Estimated by a model fitted to DFT

Formula, Symmetry, System, Theory, Result
alpha-quartz GeO2, -, C_O-Si_Ge complex, surrogate HSE06, binding energy of the complex formed via C_O(+1) + Si_Ge(0) → C_O–Si_Ge(+1) 0.22 eV
alpha-Al2O3, R-3c, single Ca atom replacing Al in the first coordination shell of In at a site normally held by Al, ML-estimated HSE06, binding energy of the neutral pair 0.15 eV
molybdenite (MoS2), P63/mmc, complex of P substituting for S and one N atom in an interstitial position at nearest-neighbour separation, estimated HSE06, neutral complex dissociation energy 1.94 eV
B4 ZnO, -, interstitial N directly beside one Li atom in place of a host Zn atom, ML-predicted HSE06, binding energy (positive if they attract) (Li_Zn(-1) + N_i(+2) → Li_Zn–N_i(+1)) 1.98 eV
4H-SiC, -, Sr occupying one C site and a single Li interstitial on neighbouring sites, ML-HSE06, equilibrium binding energy at the valence band's top -0.53 eV
Ge-I, -, Ca on Ge's site next to Cu on Ge's site, ML-predicted HSE06, binding energy of the complex formed via Ca_Ge(0) + Cu_Ge(-1) → Ca_Ge–Cu_Ge(-1) 1.31 eV
monoclinic HfO2, P21/c, 1NN complex of an extra N atom between lattice sites with one Y atom in place of a host Hf atom, ML-predicted HSE06, charge-neutral pair binding energy 2.6 eV
cubic Y2O3, -, interstitial Mn beside Sc in place of one Y atom, ML-HSE06, reaction energy gain for Sc_Y(0) + Mn_i(0) → Sc_Y–Mn_i(0) 0.3 eV
orthorhombic Si2N2O, -, nearest-neighbour configuration of a single Al atom replacing Si and one Co atom in an interstitial position, ML-HSE06, binding energy (positive if they attract) (Al_Si(-1) + Co_i(+1) → Al_Si–Co_i(0)) 1.08 eV
zinc-blende GaAs, F-43m, nearest-neighbor pair of Se substituting for As and Hf on the Ga site, ML-estimated HSE06, fixed-charge binding energy (q = +2) -0.35 eV
cubic BAs, -, Ge on B's site next to a vacancy of As, estimated HSE06, binding energy of the neutral pair 2.94 eV
diamond, -, Al on C's site next to F on C's site, ML-HSE06, binding energy (positive if they attract) (Al_C(-1) + F_C(+2) → Al_C–F_C(+1)) 5.55 eV
zinc-blende ZnS, -, O interstitial directly beside F substituting for S, surrogate HSE06, binding energy (positive if they attract) (F_S(+1) + O_i(0) → F_S–O_i(+1)) 0.8 eV
InGaZnO4, P2/m, "O_i defect immediately neighbouring O occupying one Zn site, an ordered alloy", estimated HSE06, binding energy of the pair in charge state 0 1.61 eV
h-BN, P63/mmc, C on B's site next to Ge on B's site, estimated HSE06, binding energy (positive if they attract) (Fermi level at mid-gap) 0.35 eV
hexagonal La2O3, -, nearest-neighbour pair of the Al_La substitutional defect and Si at a site normally held by La, surrogate HSE06, complex binding energy with E_F at mid-gap 0.32 eV
monoclinic ZrO2, -, nearest-neighbor pair of Te at an O site and Ta replacing a Zr atom, ML-estimated HSE06, binding energy of the complex formed via Ta_Zr(+1) + Te_O(+4) → Ta_Zr–Te_O(+5) -0.43 eV
MgO, Fm-3m, Ca substituting for Mg next to the Sc-on-Mg substitution, ML-predicted HSE06, binding energy (Fermi level at mid-gap) -0.03 eV
anatase TiO2, -, single Co interstitial as a nearest neighbour of the C-on-O substitution, ML-HSE06, fixed-charge binding energy for C_O(0) + Co_i(+1) → C_O–Co_i(+1) 0.85 eV
silicon, -, single Ag atom replacing Si adjacent to an interstitial Cr atom, ML-estimated HSE06, binding energy (positive if they attract) (Ag_Si(0) + Cr_i(+1) → Ag_Si–Cr_i(+1)) 1.03 eV
zinc-blende SiGe, -, "first-neighbour pair formed by Lu occupying one Ge site and C occupying one Si site, an ordered alloy", ML-HSE06, equilibrium binding energy at mid-gap 0.8 eV
HfZrO4, Pc, "carbon on the hafnium site next to lithium on the zirconium site, an ordered alloy", ML-predicted HSE06, neutral-state association energy 1.47 eV
wurtzite GaN, P63mc, nearest-neighbour configuration of a single Cd atom replacing Ga and the Ba-on-Ga substitution, estimated HSE06, fixed-charge binding energy for Ba_Ga(+1) + Cd_Ga(-1) → Ba_Ga–Cd_Ga(0) 0.69 eV
quartz (SiO2), P3221, K at an interstitial site next to interstitial O, ML-estimated HSE06, association energy for K_i(+1) + O_i(-1) → K_i–O_i(0) 1.7 eV
β-Ga2O3, -, Li on Ga's site next to interstitial Cu, ML-estimated HSE06, binding energy at E_F = mid-gap 2.67 eV
"In0.5Ga0.5As, with In and Ga in alternate (001) planes (the real alloy is mostly random)", -, molybdenum on the indium site paired with an iron interstitial, surrogate HSE06, binding energy associated with Mo_In(0) + Fe_i(+1) → Mo_In–Fe_i(+1) 0.4 eV
2H-WS2, P63/mmc, Re on W's site next to Ta on W's site, ML-HSE06, reaction energy gain for Re_W(+1) + Ta_W(-1) → Re_W–Ta_W(0) 0.43 eV
β-Si3N4, -, nearest-neighbor pair of a phosphorus atom occupying a silicon site and a barium atom occupying a silicon site, surrogate HSE06, binding energy (Fermi level at the conduction band's bottom) -1.42 eV
bixbyite In2O3, -, complex of Be substituting for In and the Ga-on-In substitution at nearest-neighbour separation, ML-predicted HSE06, reaction energy gain for Be_In(0) + Ga_In(0) → Be_In–Ga_In(0) 0.12 eV
alpha-BeO, -, "extra, interstitial Cl atom beside Fe on the Be site", estimated HSE06, neutral-state association energy 1.2 eV
"hafnon, HfSiO4", -, Sc on Hf's site next to Si on Hf's site, estimated HSE06, "complex binding energy, Sc_Hf(0) + Si_Hf(+2) → Sc_Hf–Si_Hf(+2) 0.39 eV"